Estimates, from a fitted model

Columns: ML-estimated band-gap energy [eV]; ML-estimated static dielectric constant
CuAsSnS3 | 1.33 15.9
neodymium europium tantalum selenide (Nd0.03Eu2.97Ta2Se9) | 0.91 18.2
Bi2Te1.7289Se0.091S1.1192Cl0.02 | 0.33 91
LaVO2.88F0.12 | 1.11 20.7
CsHgCl2.3Br0.7 | 2.92 12.4
Ni0.05Pd0.95SeO3 | 2.50 6.7
BaSe0.2Ti0.8N2 | 1.58 23.4
RbGeBiTe2Se | 0.77 20.2